Calculated results with some random noise added

[approximate HSE06 hybrid DFT] 4H-SiC (P63mc, hexagonal), pair made of nitrogen on the carbon site and titanium on the silicon site: (+/0) level relative to the valence band maximum = 2.75 eV
[approximate HSE06 hybrid DFT] hafnon (HfSiO4), pair made of fluorine on the oxygen site and nitrogen on the oxygen site: association energy for (F_O–N_O)^+ formed from F_O^+ + N_O^0 (energy released on pairing) = 0.23 eV
[approximate r2SCAN meta-GGA] θ-Al2O3, copper interstitial migration, charge state +1: [0 1 0] migration barrier = 0.27 eV
[approximate HSE06 hybrid DFT] wurtzite GaN, pair made of indium on the gallium site and the gallium vacancy (remark: In_Ga–v_Ga can rearrange into a lower defect): association energy for E_F = E_v + E_g/2 (energy released on pairing) = 0.15 eV
[approximate r2SCAN meta-GGA] wurtzite AlN, silicon interstitial migration, charge state 0: migration energy for two-dimensional diffusion in the (0 0 1) plane = 1.21 eV
[approximate r2SCAN meta-GGA] fluorite-type CaF2, phosphorus interstitial migration, charge state -1: migration energy for two-dimensional diffusion in the (1 1 1) plane = 0.19 eV
[approximate HSE06 hybrid DFT] monoclinic ZrO2 (P21/c, monoclinic), pair made of aluminum on the zirconium site and germanium on the zirconium site: association energy for (Al_Zr–Ge_Zr)^0 formed from Al_Zr^0 + Ge_Zr^0 (energy released on pairing) = 0.33 eV
[approximate HSE06 hybrid DFT] α-quartz SiO2, pair made of gallium on the silicon site and zirconium on the silicon site: association energy for neutral pair from neutral constituents (energy released on pairing) = 0.28 eV
[approximate HSE06 hybrid DFT] monoclinic ZrHfO4 (Pc, monoclinic), pair made of magnesium on the hafnium site and magnesium on the hafnium site, modeled as an ordered alloy (remark: Mg_Hf–Mg_Hf(-4) can rearrange into a lower defect; Mg_Hf–Mg_Hf(-4) may not be converged): association energy for E_F = E_v + E_g/2 (energy released on pairing) = -0.68 eV
[approximate HSE06 hybrid DFT] monoclinic ZnGaInO4 (P2/m, monoclinic), pair made of tin on the gallium site and the oxygen vacancy, modeled as an ordered alloy: association energy for (Sn_Ga–V_O)^3+ formed from Sn_Ga^+ + V_O^2+ (energy released on pairing) = -1.65 eV
[approximate HSE06 hybrid DFT] β-Ga2O3 (C2/m), C on O's site next to interstitial Li (remark: C_O–Li_i(+5) may not be converged; the host may rearrange around C_O–Li_i(+5); C_O(+5) may not be converged): association energy for Fermi level at the host's own trapped hole's level (energy released on pairing) = -1.96 eV
[approximate HSE06 hybrid DFT] polar orthorhombic HfO2 (Pca21, orthorhombic), pair made of the hafnium vacancy and a hydrogen interstitial defect (remark: the host may rearrange around v_Hf–H_i(+1); the host may rearrange around v_Hf–H_i(0)): (+/0) level's depth below the conduction band minimum = 4.86 eV